Rough figures, taken from calculations and perturbed at random.

For RuAl on a SiGe(110) substrate (remark: this method failed its lab check), the Schottky barrier height for holes at the approximate r2SCAN with HSE06 band edges level of theory is about 0.71 eV.
Within the approximate HSE06 + SOC approximation, the conduction-band offset (Ge₀.₉₆₈₇₅Sn₀.₀₃₁₂₅ minus Si₀.₈₇₅Sn₀.₁₂₅) for Si0.875Sn0.125/Ge0.96875Sn0.03125 on Si0.25Ge0.75(001) takes the value about 0.4 eV.
The approximate HSE06 functional places the metastable (0/-) CTL below the CBM for the Cl-vacancy pair (ClTe–VTe) in CdTe (remark: the host may rearrange around Cl_Te–v_Te(-1)) at about 0.39 eV.
We report the approximate r2SCAN energy at the top of the highest solute-atom jump for Cl migration by the vacancy mechanism in SnO (P4/nmm, tetragonal, on O's site, paired with a vacancy of O, charge +1) as 1.42 eV.
The approximate r2SCAN prediction for the free energy of grain boundary segregation of Ta dissolved in Pt at 500 K is -0.11 eV.
The table lists the approximate r2SCAN+rVV10 ideal work of separation for P6/mmm HfB2(10-11) on P42/nmc HfO2(100) (remark: this method failed a lab check: work of separation) as 2.08 J m-2.
